# Learned estimates of DFT results (not simulated directly)

ML-r²SCAN+rVV10 with HSE06 band edges run on Zn(0001)/HfO2(100) (polar orthorhombic hafnia type) interface finished: n-type Schottky barrier = 1.45 eV
ML-r²SCAN+rVV10 with HSE06 band edges run on Hf(0001)/paratellurite-type TeO2(100) interface finished: n-type Schottky barrier = 1.73 eV
ML-r²SCAN+rVV10 with HSE06 band edges run on Ru(0001)/ilmenite-type ZnTiO3(10−14) interface finished: n-type Schottky barrier = 1.54 eV
ML-r²SCAN+rVV10 with HSE06 band edges run on V(110)/wurtzite-type ZnO(11−20) interface finished: n-type Schottky barrier = -0.31 eV
ML-r²SCAN+rVV10 with HSE06 band edges run on Pt3Sn(111)/baryte-type BaSO4(001) interface finished: n-type Schottky barrier = 4.65 eV
ML-r²SCAN+rVV10 with HSE06 band edges run on Sb(0001)/wurtzite-type ZnO(10−10) interface finished: n-type Schottky barrier = 0.42 eV
ML-r²SCAN+rVV10 with HSE06 band edges run on Cr(110)/olivine-type BeAl2O4(100) interface finished: n-type Schottky barrier = 4.49 eV
ML-r²SCAN+rVV10 with HSE06 band edges run on TiN(001)/rock salt-type CaO(001) interface finished: n-type Schottky barrier = 1.88 eV
ML-r²SCAN+rVV10 with HSE06 band edges run on Cu3Au(111)/zircon-type HfSiO4(101) interface finished: n-type Schottky barrier = 3.95 eV
ML-r²SCAN+rVV10 with HSE06 band edges run on Cu3Au(111)/Al-terminated γ-LiAlO2-type LiAlO2(101) interface finished: n-type Schottky barrier = 3.36 eV
ML-r²SCAN+rVV10 with HSE06 band edges run on CuZn(110)/Zr-terminated orthorhombic perovskite-type SrZrO3(010) interface finished: n-type Schottky barrier = 2.08 eV
ML-r²SCAN+rVV10 with HSE06 band edges run on Pt(001)/antifluorite-type Na2O(111) interface finished: n-type Schottky barrier = 2.57 eV